Estimated by a model fitted to DFT

{"compound": "monoclinic HfO2", "system": "Mg atom occupying a Hf lattice site neighboring a Lu atom occupying a Hf lattice site", "method": "surrogate DFT-HSE06", "pairing energy (energy released on pairing) for (Lu_Hf-Mg_Hf)²⁺ formed from Lu_Hf⁺ + Mg_Hf⁺ [eV]": 0.7}
{"compound": "4H-SiC", "space_group": "P63mc", "system": "B on Si's site next to F on C's site", "method": "ML-estimated DFT-HSE06", "pairing energy (energy released on pairing) for neutral pair from neutral constituents [eV]": 4.21}
{"compound": "alpha-quartz SiO2", "space_group": "P3221", "system": "H interstitial neighboring the O vacancy", "method": "estimated DFT-HSE06", "remark": "shallow levels aren't counted", "(3+/+) level relative to the valence band maximum [eV]": 1.3}
{"compound": "wurtzite GaN", "space_group": "P63mc", "system": "Sn on Ga's site next to Ti on Ga's site", "method": "ML-predicted DFT-HSE06", "pairing energy (energy released on pairing) for neutral pair from neutral constituents [eV]": 0.05}
{"compound": "monoclinic ZrO2", "system": "Mn atom occupying a Zr lattice site neighboring a F atom occupying an O lattice site", "method": "ML-DFT-HSE06", "pairing energy (energy released on pairing) for (F_O-Mn_Zr)⁻ formed from F_O⁺ + Mn_Zr²⁻ [eV]": 0.69}